Estimated by a model fitted to DFT

surrogate HSE06 predicts that Sr on Hf's site next to W on Hf's site in HfO2 (Pca21) (remark: shallow levels aren't counted) has a transition level ε(2+/0) measured from the VBM of 0.87 eV.

estimated r2SCAN predicts that S migration by the interstitial mechanism in InP (F-43m) (zinc-blende, charge +2) has a migration barrier of 1.29 eV.

surrogate HSE06 gives copper at an interstitial site next to zirconium-site lithium in monoclinic ZrO2 (P21/c) an E_bind ((Li_Zr–Cu_i)[+] from Li_Zr[-] + Cu_i[2+], > 0 is attractive) of 1.58 eV.

ML-HSE06 gives cobalt at an interstitial site next to nitrogen-site phosphorus in GaN (remark: shallow levels aren't counted) a transition level ε(2+/+) measured from the VBM of 1.44 eV.

ML-predicted HSE06 gives silicon-site indium next to carbon-site fluorine in 4H-SiC (remark: shallow levels aren't counted) an acceptor ionization energy (0/-) of 3.13 eV.

surrogate HSE06 predicts that hydrogen at an interstitial site next to oxygen-site tellurium in InGaZnO4 (P2/m) (compositionally ordered alloy) has an E_bind (Fermi energy at the conduction band edge, > 0 is attractive) of 0.24 eV.

surrogate HSE06 gives P on O's site next to Zn on Ga's site in β-Ga2O3 (C2/m) an E_bind ((P_O–Zn_Ga)[2-] from P_O[-] + Zn_Ga[-], > 0 is attractive) of -0.45 eV.

ML-predicted HSE06 gives chlorine at an interstitial site next to aluminum-site calcium in α-Al2O3 (R-3c) (remark: shallow levels aren't counted) an acceptor ionization energy (0/-) of 3.66 eV.

ML-predicted HSE06 gives Pd on Si's site next to Pd on Si's site in diamond cubic Si (Fd-3m) an E_bind ((Pd_Si–Pd_Si)[2+] from Pd_Si[+] + Pd_Si[+], > 0 is attractive) of 0.89 eV.

ML-predicted HSE06 gives substitutional nitrogen next to substitutional lithium in Ge an E_bind (neutral pair from neutral constituents, > 0 is attractive) of 2.23 eV.

ML-estimated HSE06 gives tin-site germanium next to tin-site aluminum in rutile SnO2 (P42/mnm) (remark: shallow levels aren't counted) an acceptor ionization energy (0/-) of 0.97 eV.

ML-estimated HSE06 gives boron-site strontium next to nitrogen-site oxygen in hexagonal BN an E_bind ((O_N–Sr_B)[+] from O_N[+] + Sr_B[0], > 0 is attractive) of 2.72 eV.

surrogate HSE06 gives indium-site yttrium next to indium-site antimony in bixbyite In2O3 an E_bind (neutral pair from neutral constituents, > 0 is attractive) of 0.07 eV.

ML-estimated HSE06 gives nitrogen-site arsenic next to nitrogen-site arsenic in AlN (remark: shallow levels aren't counted) a transition level ε(+/0) measured from the VBM of 1.97 eV.

surrogate HSE06 predicts that Mg on Ga's site next to Sc on Ga's site in zinc-blende GaP (F-43m) has an E_bind (Fermi energy at the conduction band edge, > 0 is attractive) of 0.01 eV.

ML-predicted HSE06 predicts that silicon-site strontium next to oxygen-site selenium in quartz (SiO2) (P3221) has an E_bind (Fermi energy at the valence band edge, > 0 is attractive) of 4.01 eV.

estimated HSE06 predicts that yttrium-site lithium next to oxygen-site fluorine in cubic Y2O3 has an E_bind (Fermi energy at mid-gap, > 0 is attractive) of 1.11 eV.

ML-HSE06 gives oxygen-site phosphorus next to lanthanum-site boron in rhombohedral perovskite LaAlO3 (remark: shallow levels aren't counted) a transition level ε(-/3-) measured from the VBM of 4.72 eV.

ML-estimated HSE06 gives oxygen-site carbon next to magnesium-site beryllium in MgO (remark: shallow levels aren't counted) an acceptor ionization energy (0/-) of 3.57 eV.

surrogate HSE06 predicts that cobalt at an interstitial site next to arsenic-site silicon in GaAs has an E_bind (neutral pair from neutral constituents, > 0 is attractive) of 1.83 eV.

estimated HSE06 gives an oxygen vacancy defect next to lanthanum-site tungsten in A-La2O3 an E_bind ((W_La–Vac_O)[-] from W_La[-] + Vac_O[0], > 0 is attractive) of 0.96 eV.

ML-r2SCAN predicts that chlorine interstitial migration in bixbyite Sc2O3 (Ia-3) (triply positive) has a migration barrier of 2.03 eV.

surrogate r2SCAN predicts that gold interstitial migration in diamond-cubic C (Fd-3m) (net charge 0) has a migration barrier of 4.52 eV.

ML-HSE06 gives calcium-site phosphorus next to fluorine-site chlorine in fluorite CaF2 an E_bind ((Cl_F–P_Ca)[4-] from Cl_F[0] + P_Ca[3-] + e⁻, > 0 is attractive) of 1.48 eV.

estimated HSE06 gives Mg on Si's site next to Se on N's site in β-Si3N4 (P63/m) an E_bind ((Mg_Si–Se_N)[+] from Mg_Si[0] + Se_N[+], > 0 is attractive) of 1.49 eV.

ML-estimated HSE06 predicts that vanadium at an interstitial site next to cerium-site lithium in ceria (CeO2) (remark: shallow levels aren't counted) has a transition level ε(+/0) measured from the VBM of 1.61 eV.

surrogate HSE06 gives manganese at an interstitial site next to tungsten-site sodium in tungstenite (WS2) (P63/mmc) (remark: shallow levels aren't counted) an acceptor ionization energy (0/-) of 0.59 eV.

ML-estimated HSE06 predicts that Ga on O's site next to In on Ti's site in rutile TiO2 (P42/mnm) (remark: shallow levels aren't counted) has a transition level ε(-/2-) measured from the VBM of 2.65 eV.

ML-estimated r2SCAN predicts that sodium interstitial migration in rhombohedral LiTaO3 (R3c) (singly positive) has a migration barrier of 1.46 eV.